* La$_2$In$_4$GaSn (space group P-3m1, no. 164), (01-12)-oriented surface: ML-RPBE E$_{ad}$ of S using RPBE -1.61 eV
* YMg2Pt9 (space group P4/mmm), (001) surface: ML-r²SCAN r2SCAN-calculated adsorption energy E$_{ads}$ for H$_2$O -0.81 eV